Machine-learning estimates, not calculations

We ran ML-predicted r2SCAN+rVV10 on tetragonal InGaAs2(001) [zincblende (100)]/monoclinic Li3TaO4(001) and found that its work of separation is 0.98 J m⁻². We ran ML-predicted r2SCAN+rVV10 on tetragonal SnO2(100)/β-Li3Sb(111) and found that its work of separation is 1.36 J m⁻². When P4/nmm ZrSiSe(001) on P-31m Ta2N(11-2-1) is calculated with ML-predicted r2SCAN+rVV10, the work of separation is 1.48 J m⁻². When cubic LuRh2(100)/cubic PbTe(100) is calculated with ML-predicted r2SCAN+rVV10 (remark: this method failed a lab check: work of separation), the work of separation is 1.96 J m⁻². When cubic Th3P4(110)/cubic BaZrO3(110) is calculated with ML-predicted r2SCAN+rVV10, the work of separation is 1.58 J m⁻². We ran ML-predicted r2SCAN+rVV10 on cubic Laves phase NdPt2(110)/orthorhombic CaTiO3(010) (remark: this method failed a lab check: work of separation) and found that its work of separation is 2.17 J m⁻². We ran ML-predicted r2SCAN+rVV10 on orthorhombic Ag3Sn(100)/hexagonal Ta5N6(0001) and found that its work of separation is 2.16 J m⁻². We ran ML-predicted r2SCAN+rVV10 on cubic SiC2N4(110)/tetragonal SnO2(100) and found that its work of separation is 0.44 J m⁻². When hexagonal Ti3Se4(11-20)/tetragonal ZrSiS(001) is calculated with ML-predicted r2SCAN+rVV10, the work of separation is 0.53 J m⁻². When Rh(111) on a Ta-terminated TaB2(0001) (aluminium diboride structure) substrate is calculated with ML-predicted r2SCAN+rVV10 (remark: this method has passed no lab check, and failed one on pairs that react), the work of separation is 6.21 J m⁻². We ran ML-predicted r2SCAN+rVV10 on cubic HfRu(111)/cubic MgPd(111) and found that its work of separation is 4.5 J m⁻². We ran ML-predicted r2SCAN+rVV10 on hexagonal Pt2B(0001)/face-centered cubic Au(111) and found that its work of separation is 3.21 J m⁻². When Cmc21 MoP2(010) on P6/mmm NbB2(10-11) is calculated with ML-predicted r2SCAN+rVV10, the work of separation is 1.57 J m⁻². We ran ML-predicted r2SCAN+rVV10 on Fm-3m Xe(111) on Cmcm MgTi2O5(110) and found that its work of separation is 0.18 J m⁻². When α-W(100)/CsCl-type HoMg(100) is calculated with ML-predicted r2SCAN+rVV10, the work of separation is 3.53 J m⁻². We ran ML-predicted r2SCAN+rVV10 on orthorhombic MoGe2(001)/orthorhombic KO(110) (remark: this method failed a lab check: work of separation) and found that its work of separation is 1.94 J m⁻². We ran ML-predicted r2SCAN+rVV10 on NaCl-type LaBi(100)/cubic CrN(100) (remark: this method failed a lab check: work of separation) and found that its work of separation is 1 J m⁻². When orthorhombic Ir2Si(100)/tetragonal CoPt(001) is calculated with ML-predicted r2SCAN+rVV10, the work of separation is 5.03 J m⁻². When rhombohedral Ni3C(01-12)/hexagonal Na3As(0001) is calculated with ML-predicted r2SCAN+rVV10 (remark: this method failed a lab check: work of separation), the work of separation is 1.77 J m⁻². When rhombohedral Bi(01-12)/orthorhombic PtGe2(110) is calculated with ML-predicted r2SCAN+rVV10, the work of separation is 0.78 J m⁻². When tetragonal ZrH2(101)/trigonal Pd3P2S8(0001) is calculated with ML-predicted r2SCAN+rVV10 (remark: this method failed a lab check: work of separation), the work of separation is 0.51 J m⁻². When P-3m1 SrMg2N2(0001) on Fddd Sc2S3(001) is calculated with ML-predicted r2SCAN+rVV10, the work of separation is 1.17 J m⁻². We ran ML-predicted r2SCAN+rVV10 on body-centered cubic V(100)/orthorhombic Ag3Sn(100) and found that its work of separation is 2.92 J m⁻². When orthorhombic Bi2GeO5(100)/tetragonal BaWO4(112) is calculated with ML-predicted r2SCAN+rVV10, the work of separation is 1.19 J m⁻².